Machine-learning estimates, not calculations

Formula; Method; Remark; Result
OsSb2 (110) covered by TiC (100); estimated r2SCAN+rVV10; this method failed a lab check: work of separation; work of separation (WoS) 1.1 J/m2
RbSmSe2 (10-14) covered by NbC (100); estimated r2SCAN+rVV10; this method failed a lab check: work of separation; work of separation (WoS) 0.7 J/m2
cubic C (110) covered by AgAlSe2 (101); estimated r2SCAN+rVV10; -; work of separation (WoS) 1.4 J/m2
P63/mmc NbSe2(0001) on Pa-3 PdAs2(100); estimated r2SCAN+rVV10; -; work of separation (WoS) 0.7 J/m2
film of Ba (110) on HfGeO4 (001) (scheelite structure); estimated r2SCAN+rVV10; this method failed a lab check: a work of adhesion's change between two substrates; interfacial cleavage energy 2.5 J/m2
HfSiO4 (110) covered by Al4CO4 (010); estimated r2SCAN+rVV10; -; work of separation (WoS) 1.4 J/m2
F-43m ZnTe(110) on C2/m MnPS3(001); estimated r2SCAN+rVV10; -; work of separation (WoS) 0.2 J/m2
Sc3InN (100) covered by MgCu2 (100); estimated r2SCAN+rVV10; -; work of separation (WoS) 2.5 J/m2
Fm-3m Pb(110) on P63/mmc Ti2InN(10-10); estimated r2SCAN+rVV10; -; work of separation (WoS) 1.2 J/m2
Ta4N5 (001) covered by Cu (100); estimated r2SCAN+rVV10; -; work of separation (WoS) 2.1 J/m2
Ba2ZnSb2 (110) covered by SrZn2P2 (0001); estimated r2SCAN+rVV10; -; work of separation (WoS) 0.6 J/m2
R-3c Al2O3(01-12) on P2/c ZnWO4(010); estimated r2SCAN+rVV10; -; work of separation (WoS) 1.7 J/m2
R-3c Fe2O3(0001) on P41212 SiO2(101); estimated r2SCAN+rVV10; -; work of separation (WoS) 2.2 J/m2
Pm-3m SrHg(110) on I41md NbAs(103); estimated r2SCAN+rVV10; -; work of separation (WoS) 1.6 J/m2
ScPt3 (110) covered by TiSe (10-10); estimated r2SCAN+rVV10; -; work of separation (WoS) 2.7 J/m2
ScN (100) covered by SnO2 (100); estimated r2SCAN+rVV10; -; work of separation (WoS) 1.5 J/m2
Fm-3m NdTe(100) on Im-3m Na(110); estimated r2SCAN+rVV10; -; work of separation (WoS) 0.5 J/m2
film of Cu (001) on CaMoO4 (112) (scheelite structure); estimated r2SCAN+rVV10; this method failed a lab check: a work of adhesion's change between two substrates; interfacial cleavage energy 0.8 J/m2
Sn (100) covered by ScAs (100); estimated r2SCAN+rVV10; -; work of separation (WoS) 0.9 J/m2
Zr5Ge3 (10-10) covered by LaRh (010); estimated r2SCAN+rVV10; -; work of separation (WoS) 2.5 J/m2
Hf2Si (001) covered by AlB2-type YSi2 (10-10); estimated r2SCAN+rVV10; -; work of separation (WoS) 3.8 J/m2
Cr5B3 (101) covered by hexagonal C (0001); estimated r2SCAN+rVV10; -; work of separation (WoS) 0.7 J/m2
film of AgMg (110) on WSi2 (101) (molybdenum disilicide structure); estimated r2SCAN+rVV10; this method has passed no lab check, and failed one on pairs that react; interfacial cleavage energy 2.2 J/m2
Ag (100) covered by PdCoO2 (01-15); estimated r2SCAN+rVV10; -; work of separation (WoS) 2.1 J/m2